Estimated by a model fitted to DFT

Q: What does estimated r2SCAN+rVV10 give for a film of monoclinic ZrTe₃(001) on tetragonal Zr₃Te(100)?
A: The work of separation per unit area is 2.1 J m⁻².